At the ML-r²SCAN level, the (112) surface of ScPdCo2 (I4/mmm) shows a work function of 3.99 eV.
According to ML-r²SCAN, Ta3W2Co(010) (Cmmm, no. 65) has a surface energy of 2.93 J/m2.
According to ML-r²SCAN, the (001) surface of Fe2Ni2Cu (C2/m) has a work function of 4.45 eV.
At the ML-r²SCAN level, Nb2C3Co (R-3m, no. 166) shows a plasma frequency of 3.49 eV.
According to ML-r²SCAN+rVV10 with HSE06 band edges, I41/amd Mo2N(100) on Cmcm Al2TiO5(010) (remark: this method failed a lab check) has an electron barrier of 0.61 eV.
According to ML-r²SCAN+rVV10 with HSE06 band edges, the P-3m1 HfS2(0001)/I-42d CuInSe2(101) heterojunction has a valence offset (film less substrate) of -0.96 eV.
At the ML-r²SCAN+rVV10 level, a film of Ta(110) on MoB(112) (remark: this method failed a lab check) shows a work of separation of 5.12 J/m².
At the ML-r²SCAN level, a neutral gallium vacancy in La3Ga5Ag3B4W3 (P1, no. 1) (gallium chemical potential at its upper limit) shows a formation energy of 1.66 eV.
At the ML-r²SCAN level, CeCu2Zn2 (I4/mmm, no. 139) shows a formation energy of -0.22 eV/atom.
At the ML-HSE06 on a learned potential's paths level, oxygen vacancy (V(O)) diffusion in B2O3 (diboron trioxide) (Fdd2, no. 43) (ion charge: -2, path: the easiest) shows a migration barrier of 0.85 eV.
According to ML-r²SCAN+rVV10, a film of I4/mcm Hf2Si(101) on Fm-3m TiN(100) (remark: this method failed a lab check) has a work of separation of 2.36 J/m².
At the ML-r²SCAN level, Mn3RhPt12 (P4/mmm, no. 123) shows a formation energy of -0.39 eV/atom.
At the ML-r²SCAN+rVV10 level, a neutral antimony vacancy in SbP3Te6 (Cm, no. 8) (antimony chemical potential at its upper limit) shows a formation energy of 1.20 eV.
At the ML-r²SCAN level, the (001) surface of La3Rh2B (Pnma) shows a surface energy of 0.90 J/m2.
At the ML-r²SCAN and r²SCAN+rVV10 level, CsYP2Se7 (C2, no. 5) shows a static dielectric constant of 8.9.
At the ML-r²SCAN+rVV10 level, amorphous Cu80Ba20 oxynitride with 90% N (remark: a learned potential made the glass) shows a Young's modulus of 50.1 GPa.
According to ML-TASK, Sc6AlCdO (I4/mmm, no. 139) has a predicted band gap of 0.00 eV.
According to ML-r²SCAN, CaInAl (C2/m, no. 12) has a shear modulus of 30.4 GPa.
According to ML-r²SCAN, SrLaInO4 (Pmc21, no. 26) has a static dielectric constant of 19.8.
At the ML-r²SCAN level, Be8Si7GeTe2As10 (I-4m2, no. 119) shows a shear modulus of 58 GPa.
According to ML-r²SCAN, the VGe2/ZnSe(110) metal-semiconductor junction has an interface energy of 1.12 J/m².
According to ML-r²SCAN+rVV10, a film of Sn(100) on Si-terminated W5Si3(110) (remark: this method failed a lab check) has a work of separation of 1.44 J/m².
At the ML-r²SCAN with HSE06 band edges level, a nitrogen dopant on a sulfur site in Cu2GaAlSe2S2 (C2, no. 5) (growth conditions most conducive to defect formation) (remark: further charges may be stable) shows a formation energy with Fermi level in mid gap of 1.71 eV.
At the ML-r²SCAN level, Y6Ti3N(150) (Cmc21, no. 36) shows a surface energy of 1.14 J/m2.